* glassy Ge₁₄Si₁₉Te₆₇: an ML model of a learned potential density 4.68 g/cm3
* SnAl₂ZnP₄ [I4̄]: ML-HSE predicted band-gap energy 2.03 eV
* interface of β-Al₁.₂₅Ga₀.₇₅O₃ with β-In₀.₂₅Ga₁.₇₅O₃, coherently strained to (001)-oriented β-Al₁.₂₅In₀.₅Ga₀.₂₅O₃: an ML model of a dielectric-dependent hybrid + spin-orbit coupling (remark: this method failed a lab check) valence-band edge of the first layer above that of the second layer -0.17 eV
* interface of In₀.₂₅Ga₀.₇₅As with In₀.₂₅Al₀.₇₅As₀.₇₅P₀.₂₅, coherently strained to (001)-oriented In₀.₅Al₀.₅P: ML-HSE06 + spin-orbit coupling (remark: this method failed a lab check) conduction-band edge of the second layer above that of the first layer 0.44 eV
* Y₄C₇ [P2₁/c], N atom occupying a C lattice site: ML-HSE (remark: further charges may be stable) trap level Et − Ev (+/0) 0.78 eV
* CoK₂Si₃O₈ [P1]: ML-r2SCAN+U average linear thermal expansion coefficient at 300 K 13.2 10⁻⁶/K
* BiCa₃P [P2/m]: ML-r2SCAN+rVV10 predicted band-gap energy 0.89 eV
* Mo₃Mn₃Li₁₀O₁₅F₄(111) surface [Fddd]: ML-r²SCAN IP 3.61 eV